Estimated by a model fitted to DFT

| crystal | symmetry | system | functional | remark | result |
|---|---|---|---|---|---|
| zinc-blende SiGe | F-43m | one Au atom in place of a host Ge atom paired with Sn substituting for Ge at nearest-neighbour distance, an ordered alloy | ML-HSE06 | shallow levels aren't counted | 0/-1 level, VBM-referenced 0.39 eV |
| HfSiO4 | I41/amd | Zr substituting for Si with N substituting for O as its nearest neighbour | estimated HSE06 | shallow levels aren't counted | (0/-1) level measured from the valence band maximum 2.8 eV |
| beta-Si3N4 | P63/m | Y-on-Si substitution as a nearest neighbour of Zr on the Si sublattice | ML-HSE06 | shallow levels aren't counted | ε(+1/0) referenced to the valence band edge 0.32 eV |
| h-BN | - | B on N's site next to interstitial Cl | ML-HSE06 | - | binding energy of the pair in charge state 0 3.57 eV |
| C | Fd-3m | complex of Au occupying one C site and Be on the C sublattice at nearest-neighbour separation | estimated HSE06 | - | binding energy for all-neutral constituents 5.82 eV |
| rutile GeO2 | P42/mnm | one Ga atom in place of a host Ge atom paired with the C_O substitutional defect at nearest-neighbour distance | ML-predicted HSE06 | - | binding energy (positive if they attract) (C_O(+2) + Ga_Ge(-1) → C_O–Ga_Ge(+1)) 1.18 eV |
| bixbyite Y2O3 | - | P atom at an interstitial site with charge -1 | estimated r2SCAN | - | migration barrier 1.34 eV |
| 4H-SiC | - | Ba_C-O_C complex | ML-HSE06 | - | binding energy (positive if they attract) (Ba_C(-1) + O_C(+1) → Ba_C–O_C(0)) 2.91 eV |
| wurtzite ZnO | P63mc | complex of a K atom occupying a Zn site and Ta replacing a Zn atom | estimated HSE06 | - | complex binding energy with E_F at the conduction band's bottom 0.65 eV |
| beta-Ga2O3 | - | F_O-Re_Ga pair | ML-HSE06 | shallow levels aren't counted | transition level for +2/+1 relative to the VBM 3.05 eV |
| monoclinic ZrO2 | - | Ba on Zr's site next to Ca on Zr's site | ML-predicted HSE06 | - | pair binding energy for a Fermi level at the conduction band's bottom -0.45 eV |
| o-HfO2 | Pca21 | one Y atom in place of a host Hf atom paired with one Cu atom in place of a host Hf atom at nearest-neighbour distance | ML-estimated HSE06 | shallow levels aren't counted | thermodynamic charge transition level (-2/-3) from the valence band 2.11 eV |
| crystalline InGaZnO4, with Ga and Zn ordered in rows | - | Al_Ga substitution next to Y in place of one In atom | surrogate HSE06 | shallow levels aren't counted | thermodynamic charge transition level (+1/0) from the valence band 0.03 eV |
| wurtzite AlN | P63mc | S-on-N substitution with the Be_i defect as its nearest neighbour | estimated HSE06 | shallow levels aren't counted | +3/+1 level relative to the VBM 3.07 eV |
| rhombohedral LaAlO3 | - | interstitial S atoms [+2] | estimated r2SCAN | - | migration enthalpy 1.91 eV |
| wurtzite GaN | - | first-neighbour pair formed by F on the N sublattice and Hf on the Ga sublattice | estimated HSE06 | - | neutral-state association energy 0.52 eV |
| In2O3 | - | Na_In bound to a nearest-neighbour In vacancy carrying total charge -5, bixbyite | ML-predicted r2SCAN | - | rate-limiting migration barrier 1.94 eV |
| sapphire (Al2O3) | - | interstitial Cu next to interstitial Fe | estimated HSE06 | - | binding energy associated with Cu_i(+2) + Fe_i(+2) → Cu_i–Fe_i(+4) -1.02 eV |
| zinc-blende CdTe | F-43m | Br_Te-F_Te pair | surrogate HSE06 | shallow levels aren't counted | ε(+2/0) referenced to the valence band edge 1.17 eV |
| diamond cubic Si | Fd-3m | first-neighbour pair formed by the C interstitial and an interstitial Cl atom | ML-estimated HSE06 | - | neutral binding energy 2.21 eV |
| In0.5Ga0.5As, with In and Ga in alternate (001) planes (the real alloy is mostly random) | - | Cl on As's site next to Ti on In's site | surrogate HSE06 | shallow levels aren't counted | +3/+1 thermodynamic level (from VBM) 0.14 eV |
| Y3Al5O12 | - | N_i carrying total charge +1, garnet | ML-predicted r2SCAN | - | long-range migration barrier 1.22 eV |
| 2H-WSe2 | - | Ba-on-W substitution directly beside a vacancy on the Se sublattice | ML-estimated HSE06 | - | binding energy (positive if they attract) (Ba_W(-1) + v_Se(0) → Ba_W–v_Se(-1)) 1.53 eV |
| HfZrO4 | Pc | N_O-Ta_Zr complex, an ordered alloy | estimated HSE06 | shallow levels aren't counted | +3/+2 charge-state transition energy above the VBM 1.55 eV |